# Learned estimates of DFT results for known or invented materials

We ran ML-DFT (r2SCAN) on the (10-1) surface plane of Cr2W2O9 (space group P21/c) and found that its surface energy is 1.14 J/m². We ran ML-DFT (r2SCAN) on Ti4Ni3Sn4 (space group P-43m) and found that its bulk modulus is 124 GPa. When the Mn_Pt defect in HgPt35S36 (space group Pmmm) (defect formation energy minimized over growth conditions) is calculated with ML-r2SCAN with HSE06 band edges (remark: further charges may be stable), the formation energy with Fermi level in mid gap is 0.22 eV. We ran ML-r2SCAN+rVV10, without spin-orbit coupling, averaged at 300 K, over all directions on Ba2SnTe2O2 (space group P21/m) and found that its mean hole mass is 0.66 mₑ. When a-Ti0.56Mg0.34Nb0.1O1.71 is calculated with ML-r2SCAN with HSE06's shift (remark: a learned potential made the glass; this method failed a lab check), the predicted Tauc gap is 4.22 eV. We ran ML-r2SCAN+rVV10 on Fm-3m Ca(111) on C2/m Ni3Sn4(001) (remark: this method failed a lab check) and found that its work of separation is 2.04 J/m². We ran ML-r2SCAN+rVV10 on SrCa2PbBr8 (space group P2/m) and found that its predicted band gap is 4.07 eV. We ran ML-DFT (r2SCAN) on SrSn(ScO3)2 (space group R-3) (remark: without LO-TO splitting) and found that its highest zone-center phonon is 636 cm⁻¹. When the (-121) surface plane of C13H19ClINO (space group P-1) is calculated with ML-DFT (r2SCAN), the ionization energy is 5.48 eV. We ran ML-r2SCAN+rVV10 on a-Ge32Sb24Te44 (remark: a learned potential made the glass) and found that its density is 5.70 g/cm³. We ran ML-DFT (r2SCAN) on Zn in the Au matrix (T = 700 K) and found that its free energy of segregation to grain boundaries is -0.19 eV. We ran ML-r2SCAN+rVV10 on a-Hf0.62La0.3Ge0.08O1.85 (remark: a learned potential made the glass) and found that its density is 7.99 g/cm³.